Surrogate-model predictions

{"compound": "BaO (100) (Fm-3m) with a TbMg (110) (Pm-3m) overlayer", "method": "ML-predicted r2SCAN+rVV10", "remark": "this method failed a lab check: work of separation", "separation work [J/m2]": 0.94}